Predictions of a model fitted to DFT for possibly hypothetical materials (not calculations)

When W (110)/ML SnS2 is calculated with ML-r2SCAN+rVV10, the unrelaxed work of separation is 7.60 J/m².
When ZrNi2Ga in contact with SiGe (110) is calculated with ML-r²SCAN, the interface energy is 0.26 J/m².
When RuO2 (110)/ML SnO is calculated with ML-r2SCAN+rVV10 with HSE06 band edges (remark: this method failed a lab check), the electron barrier is 2.32 eV.
When Mg2S3Zn (space group Cc) is calculated with ML-r²SCAN, the mean lattice thermal conductivity with one isotope of each element at 300 K by the Boltzmann equation in r2SCAN is 13.7 W/(m K).
We ran ML-r2SCAN+rVV10 with HSE06 band edges on the interface between Ti (0001) and Li-terminated LiAlO2 (101) and found that its electron barrier is 1.41 eV.
When LaO4Y2 (space group Cmcm) is calculated with ML-HSE, the estimated band gap is 0.00 eV.
When Sr2ScCu2 (space group Ibam) is calculated with ML-r2SCAN+rVV10, the plasma frequency is 2.41 eV.
When a neutral vacancy on the Si sublattice (VSi) in MoO7Si2 (space group C2/m) (Si-rich) is calculated with ML-r²SCAN, the formation energy is 12.71 eV.